Estimated by a model fitted to DFT

Formula  Theory  Remark  Work of separation W_sep [J m-2]
Sb(0001)/Sc₂Si₂O₇(110)  ML-r2SCAN+rVV10  this method failed a lab check: a work of adhesion's change between two substrates  0.29